crystal; space group; system; functional; remark; result
Cu2Ag2SeO6 (0 0 1) surface; C2/m, no. 12; from the bulk band edges; ML-r2SCAN; -; VBM depth below vacuum 3.59 eV
Mo4Sc2O9; P-3c1, no. 165; -; ML-r2SCAN+U; -; compression modulus 197 GPa
RbLaTe2O6; Pnma, no. 62; -; ML-r2SCAN; -; isotope-pure κph at T = 300 K, averaged over directions (BTE, r2SCAN) 0.84 W/m·K
gold(001) bonded to calcium carbonate (10−14); -; -; ML-r2SCAN+rVV10 with HSE06 band edges; -; Schottky barrier Φn 4.36 eV
melt-quenched amorphous Ge37Si10Te19Se34 (at.%); -; -; ML-HSE06; a learned potential made the glass; predicted band gap excluding tail states 1.70 eV
MgBiYSe4; P2/m, no. 10; Sn replacing Bi (Sn_Bi); ML-DD-RSH-CAM; further charges may be stable; E(0/-) - E_VBM 0.83 eV
V10Ge2P5Au3; Pmmn, no. 59; -; ML-r2SCAN; -; plasma frequency ωp 1.75 eV
Lu2Al4Cd3S12; C2/m; -; ML-HSE06; -; predicted electronic band gap 3.20 eV
amorphous Ge50Ag17Te33; -; -; ML-r2SCAN+rVV10; a learned potential made the glass; elastic modulus 44.2 GPa
HgAgF4; I4/mcm, no. 140; -; ML-r2SCAN; -; compression modulus 78 GPa
ZrCu5/silicon(100), with interfacial Pd; -; -; ML-r2SCAN with HSE06 band edges; this method failed a lab check; Schottky barrier Φn 0.40 eV
Co2CaSi2; I4/mmm, no. 139; -; ML-r2SCAN; -; predicted electronic band gap 0.00 eV
Ca2SrSb2; P-3m1, no. 164; -; ML-r2SCAN and r2SCAN+rVV10; -; static dielectric constant 12.6
amorphous Ga42Zn38Ge20 oxide; -; -; ML-r2SCAN; a learned potential made the glass; static k value 11.2
a-B0.7Si0.3O1.65 on AlGaAs2; -; -; ML-r2SCAN with hybrid band edges; "a learned potential made the glass; this method failed a lab check"; CBO (barrier for electrons) 3.34 eV
YMg4Pd15; P4/mmm; (101) surface; ML-r2SCAN; -; surface formation energy 1.54 J/m²